Surrogate-model predictions

At the surrogate r2SCAN+rVV10 level, the cubic MgPd(111)/tetragonal CaGeN<sub>2</sub>(001) interface (remark: this method failed a lab check: work of separation) shows a work of separation of 2.06 J/m².
At the surrogate r2SCAN+rVV10 level, the cubic TiN(100)/hexagonal YGa<sub>2</sub>(11-20) interface shows a work of separation of 1.38 J/m².
At the surrogate r2SCAN+rVV10 level, the cubic ScAl<sub>3</sub>(100)/cubic Pr<sub>2</sub>O<sub>3</sub>(100) interface (remark: this method failed a lab check: work of separation) shows a work of separation of 1.37 J/m².
At the surrogate r2SCAN+rVV10 level, the tetragonal In(101)/TiSi<sub>2</sub>(010) [Fddd] interface shows a work of separation of 1.51 J/m².
At the surrogate r2SCAN+rVV10 level, the interface between Nb(110) and MoO<sub>2</sub>(100) (remark: this method has passed no lab check, and failed one on pairs that react) shows a work of separation of 3.15 J/m².
At the surrogate r2SCAN+rVV10 level, the hexagonal Pt<sub>2</sub>Si<sub>3</sub>(10-10)/orthorhombic TiB(101) interface shows a work of separation of 4.17 J/m².
At the surrogate r2SCAN+rVV10 level, the monoclinic TaAs<sub>2</sub>(20-1)/rhombohedral RbDyO<sub>2</sub>(10-11) interface (remark: this method failed a lab check: work of separation) shows a work of separation of 0.71 J/m².
At the surrogate r2SCAN+rVV10 level, the interface between Ti(0001) and MgF<sub>2</sub>(101) (remark: this method failed a lab check: a work of adhesion's change between two substrates) shows a work of separation of 1.16 J/m².
According to surrogate r2SCAN+rVV10, the orthorhombic HfTe<sub>5</sub>(010)/tetragonal ZrSiO<sub>4</sub>(100) interface (remark: this method failed a lab check: work of separation) has a work of separation of 0.21 J/m².
At the surrogate r2SCAN+rVV10 level, the cubic ZrIr<sub>3</sub>(111)/cubic YB<sub>6</sub>(111) interface shows a work of separation of 5.12 J/m².
According to surrogate r2SCAN+rVV10, P-3m1 Ni2In3(01-11) on R-3 TiNb3O6(10-11) (remark: this method failed a lab check: work of separation) has a work of separation of 0.89 J/m².
According to surrogate r2SCAN+rVV10, the rhombohedral KTbS<sub>2</sub>(10-14)/tetragonal Bi<sub>2</sub>O<sub>2</sub>Se(103) interface has a work of separation of 0.85 J/m².
At the surrogate r2SCAN+rVV10 level, Fm-3m LiF(100) on C2/c BiVO4(010) shows a work of separation of 0.34 J/m².
According to surrogate r2SCAN+rVV10, the tetragonal Bi<sub>2</sub>O<sub>2</sub>Se(103)/tetragonal Sm<sub>2</sub>O<sub>2</sub>Te(101) interface has a work of separation of 0.94 J/m².
According to surrogate r2SCAN+rVV10, the cubic AlSb(111)A/cubic ZnTe(111)B interface has a work of separation of 1.39 J/m².
At the surrogate r2SCAN+rVV10 level, the orthorhombic Ni<sub>3</sub>B(010)/rhombohedral PtTe(0001) interface shows a work of separation of 2.48 J/m².